Wherever a method is named below, the value is a machine-learned estimate of what it would give, not a calculation or measurement. Some random noise has been added.

What does surrogate HSE06 give for the binding energy (cost of moving the two defects far apart, all species neutral) of N at an interstitial site paired with one vanadium atom in an interstitial position at nearest-neighbour distance in ZrO2 (P21/c)? 5.1 eV.
Result for the Cu(111)/rutile-type IrO2(101) junction incorporating C at an areal density of 14.3 nm^-2 (remark: this method has passed no lab check, and failed one on pairs that react), surrogate r2SCAN+rVV10 level, separation energy per unit area (after relaxation, impurity kept on the side that minimizes the energy): about 1.12 J/m².
What does surrogate r2SCAN give for the work of separation (relaxed, with the impurity staying on whichever surface gives the lower energy) of an interface holding N at 0.71 monolayer coverage between Cr(110) and sinoite-type Si2N2O(010) (remark: not checked against measurements)? 1.03 J/m2.
When the Au_i defect at the boundary between SiGe(001) and a film of ErSi (CrB type) (remark: an idealized interface) is treated with surrogate r2SCAN, the segregation energy (minimum dopant energy over interface sites minus its energy within the semiconductor) is about -3.8 eV.
In surrogate HSE06, the neutral-pair binding energy (positive when the pair is more stable than its separate neutral parts) associated with a single Si vacancy and vanadium on the Si sublattice in adjacent positions in the SiO2 (P3221) lattice is about 4.82 eV.
In the surrogate HSE06 description of the Fe_i defect directly beside As on the Si sublattice in SiGe, ordered as zinc blende (the real alloy is random), the neutral-pair binding energy (positive when the pair is more stable than its separate neutral parts) is about 0.5 eV.
Next is one Ti atom adsorbed on the sheet directly beside one Cr atom in place of a host Mo atom in monolayer MoSe2, where surrogate HSE06 puts the neutral complex binding energy at 2.6 eV.
Q: What is the surrogate HSE06 pair binding energy (neutral charge states, negative if unbound) for the Na-on-Ge substitution and O substituting for Ge side by side in Ge? A: 3.12 eV.
For reference, the surrogate HSE06 association energy (energy released on pairing, with all species neutral) for substitutional Sr paired with a single Ta atom replacing Si at nearest-neighbour distance in silicon is 3.6 eV.
Our surrogate r2SCAN estimate of the work of adhesion (energy per area to part the interface into relaxed surfaces, leaving the impurity where the energy is lower) for the Ni(111)/ZnAl2O4(001) (spinel structure) stack with C at an areal density of 3.8 nm^-2 between the layers (remark: not checked against measurements) is about 1.0 J/m².
The surrogate r2SCAN result for the interfacial segregation energy (energy at the preferred interface site, taking the semiconductor interior as zero) of the Cl_i defect at the junction of VH2 (relaxed from COD 1538936) and Si(001) (remark: an idealized interface) is -4.00 eV.
In the surrogate r2SCAN description of the Cl interstitial at the interface between amorphous Hf0.9Si0.1O1.45N0.36 and SiGe(001) (remark: an idealized interface; a learned potential made the glass), the segregation energy (dopant energy at the best interface site minus that inside the semiconductor) is -4.0 eV.
